{"formula": "AlTiW2O8", "sg": "P-1", "xc": "ML-r2SCAN+U and HSE06", "static dielectric constant": 24.0}
{"formula": "AgAsSeO6", "sg": "P312", "xc": "ML-r2SCAN and HSE06", "static dielectric constant": 9.0}
{"formula": "Co2Cu2O5", "sg": "P-1", "xc": "ML-r2SCAN+U and HSE06", "static dielectric constant": 10.9}
{"formula": "CaIrF6", "sg": "R-3", "xc": "ML-r2SCAN", "static dielectric constant": 5.05}
{"formula": "Cs3SiF7", "sg": "P4/mbm", "xc": "ML-r2SCAN", "static dielectric constant": 7.6}
{"formula": "LuBi(PO4)2", "sg": "I-4m2", "xc": "ML-r2SCAN", "static dielectric constant": 14.0}
{"formula": "Mg9Cd3Hg3OsS16", "sg": "P1", "xc": "ML-r2SCANh", "static dielectric constant": 9.0}
{"formula": "Ra4CaS5", "sg": "I4/mmm", "xc": "ML-r2SCAN and r2SCAN+rVV10", "static dielectric constant": 15.8}
{"formula": "Ca2Cu2US5", "sg": "C2/m", "xc": "ML-r2SCAN and r2SCAN+rVV10", "static dielectric constant": 15.2}
{"formula": "BaTm2Nb3Cr3NiO20", "sg": "P1", "xc": "ML-r2SCAN+U and HSE06", "static dielectric constant": 22.6}
{"formula": "GeSbF5", "sg": "P1", "xc": "ML-r2SCAN and r2SCAN+rVV10", "static dielectric constant": 12.1}
{"formula": "Sr2Sn3O8", "sg": "C2/m", "xc": "ML-HSE06", "static dielectric constant": 9.1}
{"formula": "As2O5", "sg": "Pnma", "xc": "ML-r2SCAN", "static dielectric constant": 8.8}
{"formula": "ZnMoO4", "sg": "Cc", "xc": "ML-r2SCAN+U, with HSE06's ε∞", "static dielectric constant": 8.3}
{"formula": "NaSnP", "sg": "Cccm", "xc": "ML-r2SCAN", "static dielectric constant": 16.5}
{"formula": "Ca2BeSb2", "sg": "I-42d", "xc": "ML-r2SCAN", "static dielectric constant": 18.3}
{"formula": "Ba2HgO2Br2", "sg": "C2/m", "xc": "ML-HSEsol", "static dielectric constant": 9.8}
{"formula": "NO3Br", "sg": "P212121", "xc": "ML-r2SCAN", "static dielectric constant": 10.8}
{"formula": "LiPdGaF6", "sg": "P-31c", "xc": "ML-r2SCAN", "static dielectric constant": 6.31}
{"formula": "CoTa2O6", "sg": "P321", "xc": "ML-r2SCAN and HSE06", "static dielectric constant": 37.0}
{"formula": "Y2MoO5", "sg": "R-3m", "xc": "ML-r2SCAN+U", "static dielectric constant": 22.6}
{"formula": "BaZnB2O5", "sg": "C2", "xc": "ML-PBE0", "static dielectric constant": 7.8}
{"formula": "LiAl2SbO6", "sg": "R3", "xc": "ML-r2SCAN0", "static dielectric constant": 10.1}
{"formula": "SrSnAsP", "sg": "I212121", "xc": "ML-r2SCANh", "static dielectric constant": 17.5}